Compound & Space group & Theory & Static k value \\
\hline
Ca6Hf9Ga2O27 & C2/m & ML-r2SCAN meta-GGA & 15.5 \\
Si3N4 & Fd-3m & ML-r2SCAN meta-GGA & 11.4 \\
CaHf$_{4}$Mg$_{7}$Zr$_{4}$O$_{24}$ & P-62m & ML-r2SCAN meta-GGA & 22.7 \\
Y$_{2}$TiPt$_{4}$Sb$_{4}$ & I-42m & ML-r2SCAN meta-GGA & 22.8 \\
Tl$_{2}$Se$_{3}$ & Cc & ML-r2SCAN+rVV10 & 33.5 \\
Al$_{5}$O$_{3}$N$_{3}$ & Pmm2 & ML-r2SCAN meta-GGA & 6.6 \\
LaBiO$_{3}$ & R3c & ML-r2SCAN meta-GGA & 23.5 \\
CsV$_{3}$Se$_{8}$ & C2 & ML-r2SCAN meta-GGA & 13.2 \\
rocksalt BeO & - & ML-r2SCAN and r2SCAN+rVV10 & 11.7 \\
K$_{2}$Rb$_{2}$MgNiSn$_{2}$ & P2$_{1}$/m & ML-r2SCAN meta-GGA & 13.4 \\
Au4B4TeSe7 & P-1 & ML-HSE06 hybrid DFT & 7.9 \\
Mn$_{2}$Fe$_{4}$O$_{9}$ & C2/c & ML-r2SCAN+U and HSE06 & 17.6 \\
YbBrF & P4/nmm & ML-r2SCAN meta-GGA & 10.0 \\
RaSe$_{3}$S$_{4}$ & P3 & ML-r2SCAN and r2SCAN+rVV10 & 8.7 \\
MnSi2O6 & P-1 & ML-r2SCAN+U and HSE06 & 6.44 \\
MgMnS$_{2}$ & Cm & ML-r2SCAN meta-GGA & 7.2 \\